Surrogate-model predictions

When P312 SrGeTeO6(0001) on Pnma TlAgTe(001) is calculated with ML-estimated r2SCAN+rVV10, the work of separation is 1.13 J/m².